Estimated by a model fitted to DFT

When I41/amd Sn(100) on P42/mnm ZnF2(101) is calculated with ML-predicted r²SCAN+rVV10 (remark: this method failed a lab check: work of separation), the work per unit area to separate the interface into two free surfaces is 0.48 J/m^2.
We ran ML-predicted r²SCAN+rVV10 on orthorhombic PtSi(101) on tetragonal FePt(001) and found that its work per unit area to separate the interface into two free surfaces is 3.69 J/m^2.
We ran ML-predicted r²SCAN+rVV10 on hexagonal BaAg5(0001) on cubic PbS(100) (remark: this method failed a lab check: work of separation) and found that its work per unit area to separate the interface into two free surfaces is 1.05 J/m^2.
We ran ML-predicted r²SCAN+rVV10 on P63/mmc NbSe2(0001) on Imma Zn2SnO4(101) [spinel (111)] (remark: this method failed a lab check: work of separation) and found that its work per unit area to separate the interface into two free surfaces is 0.7 J/m^2.
We ran ML-predicted r²SCAN+rVV10 on I4/mcm SrS2(001) on F-43m TiPtSn(100) and found that its work per unit area to separate the interface into two free surfaces is 2.67 J/m^2.
When rock-salt GdSb(100) on hexagonal LaGa2(10-12) is calculated with ML-predicted r²SCAN+rVV10, the work per unit area to separate the interface into two free surfaces is 1.81 J/m^2.
We ran ML-predicted r²SCAN+rVV10 on tetragonal YB4(001) on body-centered tetragonal In(110) and found that its work per unit area to separate the interface into two free surfaces is 2 J/m^2.
We ran ML-predicted r²SCAN+rVV10 on Pm-3m YB6(111) on P63/mmc Nb2GaC(0001) and found that its work per unit area to separate the interface into two free surfaces is 3.63 J/m^2.